Machine-learning estimates, not calculations

1. film of tetragonal MoO2 (001) on Ru (0001): estimated r2SCAN+rVV10 work of separation per unit area 2.16 J/m^2